Machine-learning estimates, not calculations

With surrogate HSE06, we obtain for a pair made of a C antisite on the Si site and Cl incorporated on the C sublattice in 3C-silicon carbide (F-43m, No. 216) an association energy (positive means attraction) for (C(Si)–Cl(C))²⁺ formed from C(Si)⁰ + Cl(C)²⁺ of 2.16 eV. Calculations on P migration by the interstitial mechanism in SiO2 (P3221) (α-quartz, charge +3) with ML-predicted r2SCAN yield a migration barrier of 1.19 eV. Calculations on Ge(i) diffusion in gallium antimonide (F-43m, No. 216) (zinc-blende, charge state +2) with estimated r2SCAN yield a migration barrier of 1.14 eV. With ML-estimated HSE06, we obtain for a pair made of a F interstitial defect and a N interstitial defect in monoclinic hafnium oxide an association energy (positive means attraction) for Fermi level at the host's own trapped hole's level of 0.46 eV. Calculations on a pair made of substitutional As and a Na interstitial defect in diamond cubic silicon (Fd-3m, No. 227) with surrogate HSE06 yield an association energy (positive means attraction) for (As(Si)–Na(i))⁰ formed from As(Si)⁺ + Na(i)⁺ + 2 e⁻ of 0.09 eV. With ML-predicted HSE06, we obtain for a pair made of the O vacancy and a Mn interstitial defect in beta-gallium oxide an association energy (positive means attraction) for (V(O)–Mn(i))⁰ formed from V(O)⁰ + Mn(i)⁰ of 0.59 eV. Calculations on a pair made of the Te vacancy and the Te vacancy in zinc-blende ZnTe with ML-HSE06 yield an association energy (positive means attraction) for neutral pair from neutral constituents of 0.41 eV. Calculations on a pair made of B incorporated on the Al sublattice and S incorporated on the As sublattice in zinc-blende aluminum arsenide (F-43m, No. 216) with ML-estimated HSE06 yield an association energy (positive means attraction) for (B(Al)–S(As))⁰ formed from B(Al)⁰ + S(As)⁺ + e⁻ of -0.07 eV. With surrogate HSE06, we obtain for a pair made of Nb incorporated on the Ga sublattice and a Li interstitial defect in zinc-blende gallium arsenide (F-43m, No. 216) (remark: shallow levels aren't counted) a (2+/3+) thermodynamic transition level above the valence band edge of 0.11 eV. With ML-estimated HSE06, we obtain for a pair made of substitutional Se and substitutional Si in carbon (Fd-3m, No. 227) (remark: shallow levels aren't counted) a (0/+) thermodynamic transition level above the valence band edge of 3.26 eV. With estimated HSE06, we obtain for a pair made of Be incorporated on the Si sublattice and S incorporated on the Si sublattice in zinc-blende SiGe (F-43m, No. 216) (ordered alloy) (remark: shallow levels aren't counted) a (-/0) thermodynamic transition level above the valence band edge of 0.93 eV. With estimated HSE06, we obtain for a pair made of Ga incorporated on the N sublattice and Ti incorporated on the B sublattice in h-boron nitride an association energy (positive means attraction) for neutral pair from neutral constituents of 2.31 eV. Calculations on a pair made of Sn incorporated on the Sr sublattice and Zr incorporated on the Sr sublattice in antiferrodistortive strontium titanate with surrogate HSE06 yield an association energy (positive means attraction) for (Sn(Sr)–Zr(Sr))²⁺ formed from Sn(Sr)⁰ + Zr(Sr)²⁺ of 0.15 eV. With ML-HSE06, we obtain for a pair made of La incorporated on the Sn sublattice and W incorporated on the Sn sublattice in rutile tin dioxide (remark: shallow levels aren't counted) a (0/+) thermodynamic transition level below the conduction band edge of 0.12 eV. With ML-HSE06, we obtain for a pair made of Na incorporated on the Al sublattice and interstitial O in alpha-alumina (R-3c, No. 167) an association energy (positive means attraction) for E_F at the VBM of 0.94 eV. With ML-estimated HSE06, we obtain for a pair made of Ti incorporated on the La sublattice and Zn incorporated on the Al sublattice in rhombohedral perovskite lanthanum aluminate (remark: shallow levels aren't counted) a (2-/-) thermodynamic transition level above the valence band edge of 4.72 eV.